# Predictions of a model fitted to DFT for materials that may not exist

[ML-DFT (r2SCAN)] (10-11)-oriented Ba2SrNi3As3 surface in R-3m, no. 166: E_vac − E_F = 3.0 eV
[ML-DFT (r2SCAN)] crystalline Ta3ZrC4 on an a-ZrO2 substrate, with 2 O/nm² at the interface (remark: a learned potential made the glass; this method failed a lab check): Φ_m,eff = 4.4 eV
[ML-DFT (r2SCAN)] amorphous W60N26Ni14 (remark: a learned potential made the glass): density = 15.6 g/cm³
[ML-DFT (r2SCAN)] ScFe4Ge2Ir in P4mm, no. 99 (remark: without LO-TO splitting): highest Γ-point phonon frequency = 290 1/cm
[ML-DFT (r2SCAN)] fcc Cu, isolated Ta solute atom: solution energy relative to the elemental solute = 1.4 eV
[ML-hybrid DFT (HSE06)] Cu2V2Te3 in P63/mmc: estimated bandgap = 1.3 eV
[ML-DFT (r2SCAN)] Cu with Ca in solid solution (600 K): grain boundary segregation free energy = -1.4 eV
[ML-hybrid DFT (HSE06)] BaCeAs2 in R-3m, no. 166, cerium vacancy defect (remark: further charges may be stable): (0/1−) CTL above the VBM = 0.5 eV
[ML-DFT (r2SCAN)] Sc2Ag4CoSb in Amm2, no. 38: elastic shear modulus = 33 GPa
[ML-DFT (r2SCAN)] (1 0 5)-oriented Ba3Zn10In surface in Immm, no. 71: E_vac − E_F = 3.1 eV
[ML-r2SCAN+rVV10 with HSE06 band edges] 1L WSe2 supported on Hf(0001) (remark: this method failed a lab check): n-type Schottky barrier height = 0.7 eV
[ML-r2SCAN with HSE06 band edges] Ti2Pd3/AlGaN2(10-10) Schottky contact (remark: this method failed a lab check): n-type Schottky barrier height = 1.4 eV
[ML-hybrid DFT (HSE06)] LaCuF6 in R-3m, no. 166: clamped-ion dielectric permittivity ε(∞) = 3.0
[ML-DFT (r2SCAN)] amorphous Al57Si26P17 oxide (remark: a learned potential made the glass): static relative permittivity ε_r = 5.7
[ML-r2SCAN+rVV10 with HSE06 band edges] 1L WS2 supported on TiN(100) (remark: this method failed a lab check): n-type Schottky barrier height = 0.1 eV
[ML-DFT (r2SCAN)] Rb2YO2 in P-3m1, no. 164: electrical resistivity at 300 K = 8 uOhm cm